Estimated by a model fitted to DFT

Task: estimate the estimated HSE06 result for interstitial Br, q = +1 in CdTe [F-43m] (zinc-blende).
Answer: migration barrier 0.63 eV

Task: estimate the surrogate HSE06 result for the nearest-neighbour configuration of substitutional As on the Al site and Hf occupying one Al site in rhombohedral LaAlO3.
Answer: binding energy (positive if they attract) (As_Al(+2) + Hf_Al(+1) → As_Al–Hf_Al(+3)) -0.16 eV

Task: estimate the ML-predicted HSE06 result for the nearest-neighbour configuration of Ba at a site normally held by Si and Sn at a site normally held by Si in β-Si3N4 [P63/m].
Answer: neutral binding energy 0.5 eV

Q: What does estimated HSE06 give for substitutional carbon on the oxygen sublattice paired with a fluorine atom occupying an oxygen site in cubic Y2O3 [Ia-3]?
A: The Fermi-level-dependent binding energy at the conduction band's bottom is -0.08 eV.

Q: What does ML-r2SCAN give for Pd in interstitial configuration with charge +3 in monoclinic HfO2?
A: The long-range migration barrier is 3.55 eV.

Task: estimate the estimated HSE06 result for a sodium atom occupying a zirconium site beside a La_Zr substitution in Hf0.5Zr0.5O2 in hafnia's polar orthorhombic form, with Hf and Zr in alternate (001) planes.
Answer: Fermi-level-dependent binding energy at the conduction band's bottom -0.31 eV

Task: estimate the estimated HSE06 result for the nearest-neighbour configuration of substitutional N on the O site and substitutional Mg on the Ce site in fluorite CeO2 (remark: shallow levels aren't counted).
Answer: transition level above valence band (+2/+1) 1.86 eV

Q: What does ML-r2SCAN give for N on the Ta site paired with a Ta vacancy in Ta [Im-3m] (bcc)?
A: The long-range migration barrier is 1.26 eV.

Task: estimate the estimated HSE06 result for diffusing P interstitials carrying total charge +1 in AlAs (zinc-blende).
Answer: energy barrier for diffusion (excluding formation) 0.9 eV

Task: estimate the estimated HSE06 result for Sc occupying one Ga site directly beside substitutional La on the Ga site in β-Ga2O3 [C2/m].
Answer: binding energy for E_F pinned at the host's own trapped hole's level 0.11 eV

Q: What does ML-estimated HSE06 give for Ga on Al's site next to Lu on Al's site in wurtzite AlN?
A: The pair binding energy at total charge 0 is -0.02 eV.

Task: estimate the ML-estimated HSE06 result for Cu on Hf's site next to Cu on Si's site in hafnon, HfSiO4.
Answer: binding energy for Cu_Hf(-3) + Cu_Si(-3) → Cu_Hf–Cu_Si(-6) -1.92 eV

Task: estimate the surrogate HSE06 result for one Ga atom in place of a host Si atom paired with the S_Si substitutional defect at nearest-neighbour distance in 4H-SiC.
Answer: stabilization energy of the pair in Ga_Si(-1) + S_Si(+2) → Ga_Si–S_Si(+1) 1.04 eV

Q: What does ML-HSE06 give for Ge replacing a W atom beside Cl replacing a Se atom in bulk 2H-WSe2?
A: The binding energy evaluated at mid-gap is 1.27 eV.

Task: estimate the ML-r2SCAN result for B(Y) diffusing via V(Y) carrying total charge -3 in rhombohedral YOF.
Answer: energy barrier for diffusion (excluding formation) 2.42 eV

Task: estimate the estimated HSE06 result for an interstitial Cu atom in the first coordination shell of the S monovacancy in zinc-blende ZnS.
Answer: binding energy for E_F pinned at mid-gap 1.25 eV